Surrogate-model predictions

| Formula | System | Functional | Result |
|---|---|---|---|
| ZB gallium arsenide | Hf-on-Ga substitution adjacent to F at an interstitial site | ML-predicted HSE | association energy ((Hf(Ga)–F(i))[0] from Hf(Ga)[+] + F(i)[-], isolated defects minus complex) 0.68 eV |
| orthorhombic disilicon dinitride oxide | Bi(i) diffusion, -1 charge state | ML-HSE | migration barrier 1.02 eV |